According to ML-r2SCAN+D3, glassy Ta–As–Sb–S (4 at.% Ta, 56 at.% As, 9 at.% Sb and 31 at.% S) (remark: a learned potential made the glass) has a predicted gap without tail states of 1.4 eV. According to ML-DFT-HSE06, glassy Ge-Al-O-N (cation ratio Ge:Al = 68:32, N/(N+O) = 0.27) (remark: a learned potential made the glass) has a predicted gap with tail states of 3.7 eV. According to ML-DFT-HSE06, glassy Ge–As–S (22 at.% Ge, 33 at.% As and 45 at.% S) (remark: a learned potential made the glass) has a predicted gap without tail states of 2.3 eV. According to ML-DFT-r2SCAN, amorphous Si83Mg17 oxide (remark: a learned potential made the glass) has a predicted gap with tail states of 4.6 eV. According to ML-DFT-r2SCAN, glassy SiLaOx (Si:La = 77:23) (remark: a learned potential made the glass) has a predicted gap with tail states of 4.5 eV. According to ML-r2SCAN+D3, glassy Ge–Si–Te (40 at.% Ge, 13 at.% Si and 47 at.% Te) (remark: a learned potential made the glass) has a predicted gap without tail states of 1.0 eV. According to ML-DFT-HSE06, glassy Si-Y-Ti-Sc-O-N (cation ratio Si:Y:Ti:Sc = 59:18:15:8, N/(N+O) = 0.23) (remark: a learned potential made the glass) has a predicted gap with tail states of 3.6 eV. At the ML-DFT-HSE06 level, glassy Sr-Si-O-N (cation ratio Sr:Si = 71:29, N/(N+O) = 0.11) (remark: a learned potential made the glass) shows a predicted gap with tail states of 3.5 eV. According to ML-r2SCAN+D3, glassy Si–As–Sb–Te–Se (16 at.% Si, 24 at.% As, 15 at.% Sb, 33 at.% Te and 12 at.% Se) (remark: a learned potential made the glass) has a predicted gap without tail states of 1.3 eV. At the ML-DFT-HSE06 level, amorphous Te67Mg19Ta14 oxide (remark: a learned potential made the glass) shows a predicted gap with tail states of 3.6 eV. At the ML-DFT-r2SCAN level, glassy TaAlSiOx (Ta:Al:Si = 55:23:22) (remark: a learned potential made the glass) shows a predicted gap with tail states of 3.7 eV. According to ML-DFT-HSE06, glassy Ge–As–Se (16 at.% Ge, 44 at.% As and 40 at.% Se) (remark: a learned potential made the glass) has a predicted gap without tail states of 1.9 eV. At the ML-DFT-HSE06 level, glassy Ga–Si–Te–Se (25 at.% Ga, 8 at.% Si, 49 at.% Te and 18 at.% Se) (remark: a learned potential made the glass) shows a predicted gap without tail states of 1.7 eV. According to ML-DFT-HSE06, glassy AlGeTiOx (Al:Ge:Ti = 54:44:2) (remark: a learned potential made the glass) has a predicted gap with tail states of 4.8 eV. At the ML-DFT-HSE06 level, glassy Si-Sr-Y-O-N (cation ratio Si:Sr:Y = 58:26:16, N/(N+O) = 0.28) (remark: a learned potential made the glass) shows a predicted gap with tail states of 4.3 eV. At the ML-DFT-r2SCAN level, glassy SiGaOx (Si:Ga = 65:35) (remark: a learned potential made the glass) shows a predicted gap with tail states of 4.0 eV. At the ML-DFT-r2SCAN level, glassy ScGeOx (Sc:Ge = 57:43) (remark: a learned potential made the glass) shows a predicted gap with tail states of 3.9 eV. According to ML-r2SCAN+D3, glassy Ge–Te–Se (25 at.% Ge, 14 at.% Te and 61 at.% Se) (remark: a learned potential made the glass) has a predicted gap without tail states of 1.6 eV. At the ML-DFT-r2SCAN level, glassy Si-Ta-O-N (cation ratio Si:Ta = 69:31, N/(N+O) = 0.33) (remark: a learned potential made the glass) shows a predicted gap with tail states of 2.4 eV. According to ML-DFT-r2SCAN, glassy TiScOx (Ti:Sc = 89:11) (remark: a learned potential made the glass) has a predicted gap with tail states of 2.8 eV. At the ML-DFT-r2SCAN level, glassy SrAlMgSiOx (Sr:Al:Mg:Si = 64:23:7:6) (remark: a learned potential made the glass) shows a predicted gap with tail states of 3.4 eV. According to ML-DFT-r2SCAN, glassy Si-Y-La-O-N (cation ratio Si:Y:La = 41:40:19, N/(N+O) = 0.22) (remark: a learned potential made the glass) has a predicted gap with tail states of 3.4 eV. According to ML-DFT-r2SCAN, glassy Si-Ti-O-N (cation ratio Si:Ti = 95:5, N/(N+O) = 0.07) (remark: a learned potential made the glass) has a predicted gap with tail states of 3.0 eV. According to ML-DFT-r2SCAN, amorphous Mg53Ta47 oxynitride with 12% N (remark: a learned potential made the glass) has a predicted gap with tail states of 3.3 eV.